Neural-network predictions for possibly hypothetical materials

Calculations on amorphous Ta<sub>2</sub>O<sub>5</sub>-doped MgO (20.5 mol% Ta<sub>2</sub>O<sub>5</sub>) with ML-r²SCAN with HSE06's shift (remark: a learned potential made the glass; this method failed a lab check) yield an estimated Tauc optical gap of 5.0 eV.